A fitted model's guesses for real and hypothetical materials (not simulated directly).

With ML-DFT-HSE06, we obtain for Cd vacancy in CdGa3SiP5 [C2221] (remark: further charges may be stable) a (+/0) charge transition level above the VBM of 0.3 eV. Calculations on RbI(100) grown on La3TaO7(110) with ML-r²SCAN+rVV10 with HSE06 band edges yield a valence band offset ΔE_v (positive if lower in La3TaO7) of -0.1 eV. Calculations on Li substituting for Cd (Li_Cd) in orthorhombic copper cadmium germanium sulfide [#31] (defect formation energy minimized over growth conditions) with ML-r²SCAN with HSE06 band edges (remark: further charges may be stable) yield a defect formation energy E^f for a mid-gap Fermi level of 0.1 eV. With ML-r²SCAN, quasi-harmonic to first order, we obtain for tetragonal Hf4AgIn5 [#123] an α_V/3 at 300 K (r2SCAN) of 12 ppm/K.